# Values estimated by a neural network for materials that may not exist (not simulated directly)

At the ML-r2SCAN+rVV10 level, InFeS (R-3m) shows a wavelength (dip in reflectance) of 498 nm. At the ML-r2SCAN level, Ni2Zn3Ga (P6/mmm) shows a wavelength (dip in reflectance) of 583 nm. At the ML-r2SCAN level, Zn2Au2Ti (Cmcm) shows a wavelength (dip in reflectance) of 470 nm. According to ML-r2SCAN, Pd2Sc3Si (P4/mmm) has a wavelength (dip in reflectance) of 400 nm. At the ML-r2SCAN level, Ir2Zn4Mg4Ca7Ba2 (Amm2) shows a wavelength (dip in reflectance) of 447 nm. At the ML-r2SCAN level, NiSrAs (P6_3/mmc) shows a wavelength (dip in reflectance) of 491 nm. At the ML-r2SCAN level, ZnW4Ti (Cmmm) shows a wavelength (dip in reflectance) of 421 nm. At the ML-r2SCAN level, Au3Cu9N2O (Immm) shows a wavelength (dip in reflectance) of 514 nm. At the ML-r2SCAN level, LaCoSn2 (R3m) shows a wavelength (dip in reflectance) of 514 nm. At the ML-r2SCAN level, ZnLa4Ge8 (Pmm2) shows a wavelength (dip in reflectance) of 478 nm. At the ML-r2SCAN level, InPt4La (F-43m) shows a wavelength (dip in reflectance) of 683 nm. At the ML-r2SCAN level, InTa2Nd (Fm-3m) shows a wavelength (dip in reflectance) of 540 nm.